# Approximate values from a learned model for possibly hypothetical materials

BaCo2V2O8 (I4_1cd) was studied in ML-r2SCAN+U shifted to the HSE06 gap, where its birefringence at long wavelengths equals 0.0201. Within ML-DFT-r2SCAN, Ir2RhPt2 (C2/m) is found to have a states at Fermi level with spin-orbit coupling of 1.18 per eV per atom. Within ML-r2SCAN+rVV10, hexagonal GaN(10-10)/orthorhombic SrBi2Ta2O9(100) is found to have an interface dipole of -0.90 eV. InAsTe3 (P2_1/c) was studied in ML-r2SCAN+rVV10, where its hole mass (along c) equals 0.96 m_e. Within ML-DFT-r2SCAN, ScHf3Ir4 (Pmmm) is found to have a resistivity times mean free path along best axis of 6.27 ×10⁻¹⁶ Ω m². Within ML-DFT-r2SCAN, SrInGaF6 (C2) is found to have an estimated gap slope with log volume of 4.03 eV. Pt2RhGe (Fmmm) was studied in ML-DFT-r2SCAN, where its permittivity at 633 nm (ε1) equals 5.5. Sr2Zn3GeSn4 (P-4m2) was studied in ML-DFT-r2SCAN, where its absorption of a small sphere in water (700 to 1350 nm) equals 4.49 μm²/μm³.